Neither calculated nor measured, every value below is a machine-learned model's estimate of what the named method would find. Some random noise has been added.

We report the surrogate HSE06 hybrid DFT pair binding energy (energy released on pairing) for neutral pair from neutral constituents for the (Br_N–Oᵢ) defect complex in BN (F4̄3m, #216) as 3.48 eV.
For the binding energy (positive if they attract) (between neutral defects) of the complex formed by a Pd substitutional on B and a Co substitutional on B (Pd<sub>B</sub>–Co<sub>B</sub>) in h-boron nitride, surrogate HSE06 hybrid DFT yields about 1.6 eV.
With surrogate HSE06 hybrid DFT, the association energy (neutral pair from neutral constituents, energy released on pairing) for the Sc–Sr complex (Sc(Al)–Sr(Al)) in θ-Al2O3 (C2/m) is -0.3 eV.
The surrogate HSE06 hybrid DFT functional places the binding energy of the complex for neutral defects (positive means attraction) for a defect pair of an interstitial Au atom and an interstitial Sc atom in alpha-aluminium oxide at 4.1 eV.
As for Pd<sub>i</sub>-F<sub>O</sub> in HfO<sub>2</sub> (Pca2<sub>1</sub>), the association energy (positive = bound) for neutral defects with surrogate HSE06 hybrid DFT comes out at 0.6 eV.
The entry for the vacancy–gold complex (V_P–Au_Ga) in 3C-GaP records the surrogate HSE06 hybrid DFT Eb (neutral pair from neutral constituents, energy released on pairing) as about 2.7 eV.
The surrogate HSE06 hybrid DFT result for the binding energy (positive if they attract) (between neutral defects) of Bi substituting for Ce next to F at an interstitial site in ceria (CeO₂) is 2.47 eV.
System: F on Te's site next to interstitial C in ZnTe (F-43m); functional: surrogate HSE06 hybrid DFT; association energy for neutral defects (isolated defects minus complex): 2.8 eV.
For the neutral binding energy (referenced to the two isolated neutral defects, positive if pairing is favoured) for the Zr adatom and the P_Te substitutional defect side by side in single-layer MoTe$_2$, the surrogate HSE06 hybrid DFT value is about 1.3 eV.
Estimated Eb (neutral pair from neutral constituents, > 0 is attractive) for a P–Al defect pair (P_O–Al_i) in antiferrodistortive SrTiO3 (surrogate HSE06 hybrid DFT): about 3.79 eV.
Based on surrogate HSE06 hybrid DFT, the E_b for neutral defects (energy released on pairing) for vanadium on Al's site next to interstitial Co in zinc-blende AlAs (F-43m) is estimated at 1.3 eV.
The surrogate HSE06 hybrid DFT binding energy of the complex for neutral pair from neutral constituents (positive = bound) for an interstitial sulfur atom next to an interstitial manganese atom in GaAs (gallium monoarsenide) is 1.00 eV.
Question: For the La–Ru complex (La_{Zn}–Ru_{Zn}) in cubic ZnSe, what is the binding energy (positive if they attract) (between neutral defects) in surrogate HSE06 hybrid DFT? Answer: 1.0 eV.
